Predictions of a model fitted to DFT for known or invented materials

Ag1 Ba1 F1 Se1 (P4/nmm, no. 129), La replacing Ba, at the allowed chemical potentials that minimize its formation energy / ML-r2SCAN with HSE06 band edges (remark: further charges may be stable) / formation energy with Fermi level in mid gap: 0.27 eV
Ca1 N2 Ta1 (110) surface (Pnma, no. 62) / ML-r2SCAN meta-GGA / work function: 2.91 eV
β-Al1.25In0.25Ga0.5O3–β-Al1.25In0.5Ga0.25O3 heterointerface, coherently strained to (001)-oriented β-Ga2O3 / an ML model of a dielectric-dependent hybrid with spin–orbit coupling (remark: this method failed a lab check) / hole barrier from the first layer into the second: -0.12 eV
crystalline AlRu on an amorphous silica substrate / ML-r2SCAN meta-GGA (remark: a learned potential made the glass; this method failed a lab check) / effective work function: 4.29 eV
lanthanum aluminum silicon oxide glass (Al/(La+Al+Si) = 0.15, Si/(La+Al+Si) = 0.14) / an ML model of a learned potential / density: 5.37 g/cm³
Au3 Hf2 Rh1 (P4mm, no. 99) / ML-r2SCAN meta-GGA / plasma frequency: 3.48 eV
Ni3 O5 Sr2 (011) surface (Immm, no. 71) / ML-r2SCAN meta-GGA / surface energy: 1.09 J/m2
P4 Ru1 (P-1, no. 2), S replacing P / ML-DD-RSH-CAM (remark: further charges may be stable) / transition level above valence band (+1/0): 1.71 eV
amorphous Sb35S65 / ML-r2SCAN+D3 (remark: a learned potential made the glass) / estimated gap without tail states: 1.60 eV
Ag7PbCr8Mo8Se32 (Fmm2) / ML-r2SCAN meta-GGA / shear modulus: 28.1 GPa
ordered Mg0.5Cd0.5SnN2 (211) surface (I-4, no. 82) / ML-r2SCAN meta-GGA / surface energy: 1.85 J/m2
zinc(10-10) contact to 1L-MoSe2 / ML-r2SCAN+rVV10 / unrelaxed work of separation: 0.43 J/m²
Ge6 Nb1 (P6/mmm, no. 191) / ML-r2SCAN meta-GGA / estimated band gap: 0.00 eV
Ba1 Pt2 S3 (P41212, no. 92), interstitial Cu atom, at the allowed chemical potentials that minimize its formation energy / ML-r2SCAN with HSE06 band edges (remark: further charges may be stable) / formation energy with Fermi level in mid gap: 1.23 eV
amorphous Ge35In50Te15 / ML-r2SCAN+rVV10 (remark: a learned potential made the glass) / density: 6.18 g/cm³
V2B3 contact on silicon(110) / ML-r2SCAN meta-GGA / interface energy: 1.45 J/m²
gallium selenide (0001) [P63/mmc] on top of SrZnF4(001) [I41/a] / ML-r2SCAN+rVV10 (remark: this method failed a lab check) / work of separation: 0.24 J/m²
O5 W1 Zr1 (C2/c, no. 15) / ML-r2SCAN meta-GGA / electronic permittivity by r2SCAN: 3.86
potassium oxide (110) [Fm-3m] on top of TiW(110) [Fd-3m] [bcc (110)] / ML-r2SCAN+rVV10 (remark: this method failed a lab check) / work of separation: 2.03 J/m²
Al2 B1 Co1 O6 (Pnma, no. 62) / ML-r2SCAN+U / electron effective mass: 5.8 m_e
Pt1 Sb1 Sc1 (P-6m2, no. 187) / ML-r2SCAN meta-GGA / estimated band gap: 0.00 eV
Al2 O3 (C2/m, no. 12), Ti replacing Al / ML-r2SCAN meta-GGA (remark: further charges may be stable) / transition level above valence band (0/-1): 5.82 eV
Si-Te-Ga glass (34 at.% Te and 14 at.% Ga, balance Si) / ML-r2SCAN with HSE06's shift (remark: a learned potential made the glass; this method failed a lab check) / estimated Tauc gap: 0.92 eV
Br3 Cs1 Rb2 (P-3m1, no. 164) / ML-r2SCAN+rVV10 / electron effective mass: 0.38 m_e
Ba2 Ga1 O6 Sb1 (Fm-3m, no. 225) / ML-r2SCAN+U and HSE06 / static dielectric constant: 18.2
KNbO3/KTa0.5Sb0.5O3 on KNbO3(001) / an ML model of a dielectric-dependent hybrid with spin–orbit coupling (remark: this method failed a lab check) / electron barrier from the first layer into the second: 1.56 eV
ordered CdSn0.5Si0.5P2 (I-42m, no. 121) / ML-r2SCAN+rVV10 (remark: without LO-TO splitting) / highest zone-center phonon: 462 cm-1
MoCoP (Pnma), (201) surface / ML-r2SCAN meta-GGA / surface energy: 2.31 J/m2
Ti3Cu4 on InGaAs2(001) / ML-r2SCAN meta-GGA / interface energy: -0.32 J/m²
At1 Fr1 O8 S2 (P-1, no. 2) / ML-r2SCAN meta-GGA / hole mass: 8.9 m_e
amorphous Si92Fe8 oxide / ML-r2SCAN+rVV10 (remark: a learned potential made the glass) / formation energy: -2.93 eV/atom
yttrium(0001) in contact with alumina(01−12) (corundum type) / ML-r2SCAN+rVV10 with HSE06 band edges / electron barrier: 3.03 eV